Compound	Space group	Case	Functional	Result
NdNi4Cd	F-43m	(111) surface	ML-RPBE	H adsorption energy (RPBE) -0.74 eV
SrCo2SbN	Cmcm	(1 1 0)-oriented surface	ML-RPBE	H adsorption energy (RPBE) -0.47 eV
PdRuTe	P213	(5 2 0)-oriented surface	ML-BEEF-vdW, on RPBE's structures	ΔE_ads of O* (DFT, BEEF-vdW) 0.83 eV
Na5Ge3	P63/mcm	(0001)-oriented surface	ML-RPBE	C adsorption energy (RPBE) 3.91 eV
IrGeS	P213	(2 0 1)-oriented surface	ML-RPBE	H adsorption energy (RPBE) -0.40 eV
HfAgSi	I4/mmm	(1 0 3)-oriented surface	an ML model of the study of adsorption in HSE06+D4 (starting from r2SCAN's structures)	energy change on hydrogen adsorption using the HSE06 hybrid functional with Grimme's D4 dispersion -0.55 eV
LuAlO3	P21/m	(100) surface	ML-RPBE	O adsorption energy (RPBE) 3.06 eV
TlV2Zn2Si	C2/m	(1 1 0)-oriented surface	ML-r²SCAN	adsorption energy E_ads of S at the r2SCAN level -2.05 eV